Rough figures, taken from calculations and perturbed at random

[approximate HSE06] corundum (Al2O3), C replacing an Al atom paired with a Ge_Al substitution (remark: C_Al–Ge_Al(-4) can rearrange into a lower defect; C_Al–Ge_Al(-4) has rearranged away from the named sites; the host may rearrange around C_Al–Ge_Al(-4); C_Al–Ge_Al(-4) may not be converged; the host may rearrange around C_Al(-3)): binding energy associated with C_Al(-3) + Ge_Al(-1) → C_Al–Ge_Al(-4) = 1.63 eV
[approximate HSE06] 4H-SiC, V_Si-V_Si complex (remark: v_Si–v_Si(-2) can rearrange into a lower defect; v_Si can rearrange into a lower defect): charge-conserving binding energy for v_Si(-1) + v_Si(-1) → v_Si–v_Si(-2) = -0.98 eV
[approximate HSE06] β-Ga2O3, nearest-neighbour pair of C substituting for O and one Fe atom in place of a host Ga atom: binding energy (positive if they attract) (between neutral defects) = 0.02 eV
[approximate HSE06] monoclinic ZrO2 (P21/c), Mg atom occupying a Zr site (remark: the host may rearrange around Mg_Zr(+2); the host may rearrange around Mg_Zr(+1)): position of the +2/+1 level above the VBM = 0.65 eV